Estimated by a model fitted to DFT

Crystal; Space group; Case; Method; Remark; Result
zinc-blende Si₀.₅Ge₀.₅; F4̄3m; O interstitial defect next to N incorporated on the Si sublattice, modeled as an ordered alloy; ML-estimated hybrid DFT (HSE06); -; association energy (neutral defects, energy released on pairing) 0.68 eV
o-hafnium oxide; Pca2₁; K interstitial defect next to Te incorporated on the O sublattice; ML-predicted hybrid DFT (HSE06); -; association energy ((Te_O–Kᵢ)••••• formed from Te_O•••• + Kᵢ•, energy released on pairing) -0.29 eV
m-zirconia; -; H interstitial defect next to Se incorporated on the O sublattice; estimated hybrid DFT (HSE06); shallow levels aren't counted; charge-state transition level (+5/+3) referenced to the VBM 0.72 eV
wurtzite GaN; P63mc; C on N's site next to interstitial C; ML-estimated hybrid DFT (HSE06); shallow levels aren't counted; charge-state transition level (+1/0) referenced to the VBM 2.44 eV